CoSi(001)/Au(111) interface
functional: ML-r2SCAN+rVV10
remark: this method failed a lab check
work of separation: 2.5 J m⁻²

Al-terminated Ti₂AlC(0001)/Sn(100) interface
functional: ML-r2SCAN+rVV10
remark: this method failed a lab check
work of separation: 1.5 J m⁻²